TaIr/O-terminated diamond(001) metal-semiconductor junction
functional: ML-r2SCAN with HSE06 band edges
remark: this method failed a lab check
barrier height Φ_Bn: 3.27 eV

Li-V-Ru-Pb compound Li₈V₁₄Ru₂Pb₃ (Fm3̄m), (211) surface plane
functional: ML-r2SCAN
surface energy: 1.32 J/m2

tungsten(IV) oxide (WO₂) (P2₁/c), (111̄) surface plane
functional: ML-r2SCAN
surface energy: 1.76 J/m2

Mg5MnN4 (Pmmn), (021) surface
functional: ML-r2SCAN
IP: 2.85 eV

Sc₄BBi₂ (I4/mmm)
functional: ML-r2SCAN
free-carrier plasma frequency: 2.26 eV

amorphous Ge₁₃Si₂₂Te₄₃Se₂₂ (at.%)
functional: an ML model of a learned potential
density: 4.19 g/cm^3

TiRuSbO₆ (P312)
functional: ML-HSE06
estimated E_g: 1.64 eV

amorphous 86SiO2-8MgO-6TiO2 (mol%)
functional: ML-HSE06
remark: a learned potential made the glass
estimated energy gap including band tails: 4.75 eV

amorphous Zn₄₂Sb₁₀Se₄₈ (at.%)
functional: ML-r2SCAN+rVV10
remark: a learned potential made the glass
formation energy E_f: -0.56 eV/atom

bilayer NbOBr₂
functional: ML-r2SCAN+rVV10
remark: this method failed a lab check
separation work: 0.226 J/m2

RaLaZnNbO₆ (Pc), La vacancy defect, in the growth that favours it most
functional: ML-r2SCAN with HSE06 band edges
remark: further charges may be stable
formation energy for E_F in the middle of the band gap: 0.61 eV

AlP(111)B/Ca₂ZnN₂(110) interface
functional: ML-r2SCAN+rVV10 with HSE06 band edges
VBO (AlP − Ca₂ZnN₂): 0.09 eV

Bi₂AsS (R3̄m)
functional: ML-r2SCAN+rVV10
bulk modulus K: 68 GPa

amorphous Hf₀.₉Si₀.₁O₁.₆₉N₀.₂₁
functional: ML-r2SCAN with HSE06's shift
remark: a learned potential made the glass; this method failed a lab check
estimated E_g (Tauc): 4.44 eV

Pt-Zn-Ga compound Pt₄Zn₄Ga₃ (Immm), neutral Pt vacancy defect, Pt-rich
functional: ML-r2SCAN+rVV10
formation energy: 1.35 eV

InGaAs (In fraction 0.6875)/InAlAs (In fraction 0.8125), strained to InP (001)
functional: ML-HSE06+SOC
remark: this method failed a lab check
VBO (In₀.₆₈₇₅Ga₀.₃₁₂₅As − In₀.₈₁₂₅Al₀.₁₈₇₅As): 0.06 eV

Li₃Ce₃Mg₈As₃PBr₁₉ (P2₁)
functional: ML-r2SCAN+rVV10
effective hole mass: 2.88 m_0

Ga(SO₄)F (C2/c)
functional: ML-r2SCAN
optical permittivity ε_opt: 2.64

TiSb₁₂O₂₀ (I23)
functional: ML-HSE06
optical permittivity ε_opt: 5.20

hafnium ruthenium telluride HfRuTe (F4̄3m)
functional: ML-HSE06
estimated E_g: 1.14 eV

Al₃Os gate electrode on a-ZrO₂, with 7 O/nm² at the interface
functional: ML-r2SCAN
remark: a learned potential made the glass
work of separation W_sep without relaxation: 3.26 J/m2

S-doped Pt at 900 K
functional: ML-r2SCAN
ΔG_seg at grain boundaries: -1.14 eV

InAlN (In fraction 0.1875)/In₀.₂₅Al₀.₅₆₂₅Ga₀.₁₈₇₅N, strained to GaN (101̄0)
functional: ML-HSE06+SOC
remark: this method failed a lab check
VBO (In₀.₁₈₇₅Al₀.₈₁₂₅N − In₀.₂₅Al₀.₅₆₂₅Ga₀.₁₈₇₅N): -0.22 eV

mercury chromium scandium fluoride HgCrScF₆ (C2/c)
functional: ML-r2SCAN+U
remark: without LO-TO splitting
highest Γ-point phonon frequency: 564 cm⁻¹